Estimates from a network trained on simulations for possibly hypothetical materials (not simulated directly).

Calculations on a-P0.6Zr0.4O1.24N0.31 in contact with InP with ML-r²SCAN with hybrid band edges (remark: a learned potential made the glass; this method failed a lab check) yield an electron barrier height of 2.92 eV. Calculations on Au2RhZn2Y4Ba8 [C2] with ML-DFT-r2SCAN yield a plasma frequency of 1.50 eV. Calculations on a native Cu interstitial (Cu_i) in ZnCuO2 [P3m1] (in the growth limit that most favours this defect) with ML-r²SCAN with HSE06 band edges (remark: further charges may be stable) yield a defect formation enthalpy with the Fermi energy at midgap of 1.63 eV. With ML-DFT-r2SCAN, we obtain for Ag2MnCa6BaP6 [P-3m1] (T = 300 K) an isotopically pure κ_ph of 1.77 W m-1 K-1. With ML-RPBE, we obtain for InRh2Gd(10-12) [P6_3/mmc] a H adsorption energy (RPBE) of -0.50 eV. Calculations on a Si-on-Se antisite (Si_Se) in Ag2GeSiSe4 [I-4] with ML-DFT-HSE06 (remark: further charges may be stable) yield an ε(0/+1) − E_v of 0.22 eV. Calculations on a native Mn interstitial (Mn_i) in C7H8MnO7 [P3_221] with ML-DFT-HSE06 (remark: further charges may be stable) yield an ε(0/+1) − E_v of 2.94 eV. Calculations on PmCuOS [P4/nmm] with ML-DFT-r2SCAN yield an average electron effective mass of 0.39 m0. Calculations on P4/mmm NbRu(101) on F-43m BN(110) with ML-r²SCAN+rVV10 with HSE06 band edges (remark: this method failed a lab check) yield a φ_Bn of 3.16 eV. With ML-DFT-r2SCAN, we obtain for Ti3ScCa20N16 [C2/m] a plasma frequency of 1.01 eV. With ML-DFT-r2SCAN, we obtain for Ga5Rh6Si [Immm] a ΔH_f of -0.70 eV per atom. Calculations on GaAc3O6(110) [Cmc2_1] with ML-DFT-r2SCAN yield an ionisation energy of 4.58 eV. Calculations on Al6Bi4O15(001) [C2/c] with ML-DFT-r2SCAN yield a γ_surf of 0.84 J/m^2. Calculations on In2C2N3H2Cl2 [Imma] with ML-DFT-r2SCAN yield a predicted band gap of 0.42 eV. Calculations on RaIn4Se7 [C2/c] (at 300 K) with ML-DFT-r2SCAN yield an isotopically pure κ_ph of 0.70 W m-1 K-1. With ML-r²SCAN+rVV10, we obtain for Au3Sn3RbCs2S9 [C2/m] a predicted band gap of 2.01 eV. Calculations on the PbTi0.5Sn0.5O3/BaTi0.25Zr0.75O3 heterojunction, coherently strained to (001)-oriented BiAl0.25Sc0.75O3 with an ML model of a dielectric-dependent hybrid+SOC (remark: this method failed a lab check) yield a VBO (PbSn0.5Ti0.5O3 − BaZr0.75Ti0.25O3) of 1.08 eV. With ML-HSE06+SOC, we obtain for the Ga0.25In0.75As/Mg0.25Zn0.75Se heterojunction, coherently strained to (001)-oriented InP (remark: this method failed a lab check) a VBO (In0.75Ga0.25As − Zn0.75Mg0.25Se) of 1.04 eV. With ML-DD-RSH-CAM, we obtain for a vacancy on the Te sublattice (V_Te) in Ba2SiTe2Se2 [P2_1/m] (remark: further charges may be stable) an ε(0/+1) − E_v of 0.87 eV. With ML-DFT-r2SCAN, we obtain for V3Sc18Cs3Te24S4 [Cmm2] an intrinsic resistivity at 300 K of 149 μΩ·cm. Calculations on Fm-3m Pd(111) on R-3 CaPdF6(01-12) with ML-r²SCAN+rVV10 with HSE06 band edges (remark: this method failed a lab check) yield a φ_Bn of 0.76 eV. Calculations on La3Rb4SbS8(10-17) [R-3m] with ML-r²SCAN+rVV10 yield an ionisation energy of 4.24 eV. With ML-DFT-r2SCAN, we obtain for a neutral vacancy on the O sublattice (V_O) in Mn2Ni3Pb3Li4O16 [Cm] (O-rich) a formation energy of 1.14 eV. Calculations on NbSr2Li3N4 [C2/c] with ML-DFT-r2SCAN yield an average electron effective mass of 1.04 m0. Calculations on the Bi0.5La0.5YO3/Bi0.5La0.5InO3 heterojunction, coherently strained to (001)-oriented LaScO3 with an ML model of a dielectric-dependent hybrid+SOC (remark: this method failed a lab check) yield a CBO (La0.5Bi0.5InO3 − La0.5Bi0.5YO3) of -0.17 eV. Calculations on Ti3GeO8 [Cmm2] with ML-DD-r²SCANH with spin-orbit coupling yield a predicted band gap of 3.57 eV. With ML-r²SCAN+rVV10, we obtain for AlSb(110) [F-43m] covered by AgCl(110) [Fm-3m], coincidence cell 2 (remark: this method failed a lab check) a W_sep of 1.19 J/m^2. With an ML model of the study of a defect (r²SCAN+rVV10, against HSE06's band edges, with one trapped carrier's self-interaction removed), we obtain for a C-for-Li substitution (C_Li) in CeLi2Rb2S4 [C2/m] (remark: further charges may be stable) a defect formation enthalpy at mid-gap E_F under the growth conditions most favourable to the defect of 2.28 eV. With ML-DFT-r2SCAN, we obtain for Sb3UAs7(010) [Cmcm] an ionisation energy of 4.65 eV. Calculations on Sn9Ga6Cr3Zn4Al2 [P4/nmm] with ML-DFT-HSE06 yield a predicted band gap of 0.00 eV. With ML-DFT-HSE06, we obtain for P vacancy in Ca6Bi2AsP [P21/c] (remark: further charges may be stable) an ε(0/+1) − E_v of 1.41 eV. Calculations on HfInPSe6 [C2/m] with ML-DFT-HSE06 yield a predicted band gap of 0.91 eV.